Machine-learning estimates, not calculations

Task: estimate the surrogate DFT-r2SCAN result for vacancy-assisted diffusion of substitutional C on P sites in GaP (gallium phosphide) (q=0).
Answer: migration barrier 2.65 eV